Estimates for ideal, clean interfaces

With surrogate r²SCAN+rVV10, we obtain for P63/mmc Ti3Al(0001) on P63/mmc Pt2B(0001) a work of separation of 5.42 J/m².
Calculations on the tetragonal TiAl3(101)/tetragonal ZrO2(101) interface with surrogate r²SCAN+rVV10 (remark: this method failed a lab check: work of separation) yield a work of separation of 1.59 J/m².
Calculations on the tetragonal Mn2Au(110)/Mn5Si3-type Y5Si3(0001) interface with surrogate r²SCAN+rVV10 yield a work of separation of 2.36 J/m².
With surrogate r²SCAN+rVV10, we obtain for I41/amd YSi2(001) on P21/m PbTi3O7(001) (remark: this method failed a lab check: work of separation) a work of separation of 0.95 J/m².